Calculated results with some random noise added

formula & system & functional & result \\
\hline
Y3Al5O12 & Si on interstitial sites in the +4 charge state, garnet & approximate r2SCAN & hopping barrier for long-range diffusion (in all three dimensions) 2.01 eV \\
hcp Ru & vacancy-mediated Mo_Ru (V_Ru partner) & approximate r2SCAN & diffusion barrier (in all three dimensions) 2.53 eV \\